Surrogate-model predictions

Task: estimate the estimated HSE06 result for C on O's site next to W on Hf's site in polar orthorhombic HfO2 (remark: shallow levels aren't counted).
Answer: energy of the 0/-1 transition below the conduction band bottom 2.22 eV

Task: estimate the surrogate HSE06 result for the F_O-Cu_i pair in rhombohedral LaAlO3.
Answer: binding energy with pair and constituents neutral 1.1 eV